Surrogate-model predictions

crystal, method, remark, work of separation (WoS) [J m-2]
film of tetragonal MnF2(101) on orthorhombic RuGa2(010), ML-estimated r2SCAN+rVV10, -, 0.79
P63mc ZnO(11-20) on Pnnm FeAs2(010), ML-estimated r2SCAN+rVV10, -, 1.08
film of tetragonal CuAu(101) on tetragonal MgH2(110), ML-estimated r2SCAN+rVV10, this method failed a lab check: work of separation, 1.14
film of B2 HoMg(100) on CsCl-type YbIn(100), ML-estimated r2SCAN+rVV10, -, 2.66